Estimates, from a fitted model

Columns: ML-estimated melting temperature T_m [kelvin]; ML-estimated bulk modulus [GPa]
Cs$_{4}$Li$_{3}$Tm$_{3}$Re$_{2}$F$_{24}$ 995 40.1
Sr$_{3}$GeCl$_{2}$ 1443 31.5
BiCl$_{5}$O$_{15}$ 448 19.7
As$_{2}$Ir$_{3}$Se$_{2}$ 1462 153
Tb26Ga9Ag8 1182 58
Na$_{2}$GeAu 872 32.9
LuBr$_{3}$ 1227 17.7
Ag$_{5}$P$_{3}$Rh$_{2}$O$_{13}$ 1168 84
K3RbCu3F10 1018 49.6
K$_{2}$Pr$_{2}$O$_{7}$ 1373 54
TaCl$_{2}$ [P6/mmm, no. 191] 1044 30.5
Dy$_{0.02}$Ho$_{0.98}$S$_{0.99}$O$_{0.006}$ 2515 99
TlSn$_{2}$Br$_{5}$ 559 18.0
TaRh$_{4}$ 2215 272
PdAg$_{2}$F$_{4}$ 839 57
NbPt [Pm$\bar{3}$m, no. 221] 2372 243